Machine-learning estimates, not calculations

a Cu(111) coating on Al-ended 312 MAX-structured Ti3AlC2(0001) was studied in ML-r2SCAN+rVV10 (remark: this method has passed no lab check, and failed one on pairs that react), where its ideal work of separation (W_sep) equals 3.21 J/m^2.
Within ML-r2SCAN+rVV10, Ni3Sn4(100) grown on Pt3Si(110) is found to have a separation work of 3.1 J/m^2.
Fm-3m LaMg3(110) on P4/mbm RbAlF4(001) was studied in ML-r2SCAN+rVV10 (remark: this method failed a lab check: work of separation), where its separation work equals 0.29 J/m^2.
Within ML-r2SCAN+rVV10, I-43d Y2C3(100) on P4/nmm PbClF(001) (remark: this method failed a lab check: work of separation) is found to have a separation work of 1.27 J/m^2.
Fm-3m Co2FeAl(111) on P63mc PbI2(0001) [4H polytype] was studied in ML-r2SCAN+rVV10 (remark: this method failed a lab check: work of separation), where its separation work equals 1.06 J/m^2.
AgCuS(001) grown on CaF2(111) was studied in ML-r2SCAN+rVV10, where its separation work equals 0.42 J/m^2.
Within ML-r2SCAN+rVV10, MoP2(010) grown on Ir2P(111) is found to have a separation work of 2.49 J/m^2.
ThNi2(0001) grown on Ru2Si(100) was studied in ML-r2SCAN+rVV10, where its separation work equals 5.69 J/m^2.
Within ML-r2SCAN+rVV10, BaAl2O4(0001) grown on AgCoO2(0001) is found to have a separation work of 1.27 J/m^2.
P-421m BaS3(101) on P-62m CaAgP(10-10) was studied in ML-r2SCAN+rVV10, where its separation work equals 1.3 J/m^2.
Within ML-r2SCAN+rVV10, I41/amd Sn(110) on P6/mmm SrPd5(11-21) is found to have a separation work of 2.82 J/m^2.
Ta(100) grown on TbMg(110) was studied in ML-r2SCAN+rVV10, where its separation work equals 2.51 J/m^2.
Within ML-r2SCAN+rVV10, Pm-3m YbHg(111) on P42/mnm GeO2(101) (remark: this method failed a lab check: work of separation) is found to have a separation work of 2.56 J/m^2.
P6/mmm YGa2(11-20) on Pnma Pt2Ge3(100) was studied in ML-r2SCAN+rVV10, where its separation work equals 2.75 J/m^2.
a Bi(0001) coating on In2O3(0001) (corundum type) was studied in ML-r2SCAN+rVV10 (remark: this method failed a lab check: a work of adhesion's change between two substrates), where its ideal work of separation (W_sep) equals 0.57 J/m^2.
P63/mmc Zr(0001) on I4/mcm Hf2Si(211) was studied in ML-r2SCAN+rVV10, where its separation work equals 3.76 J/m^2.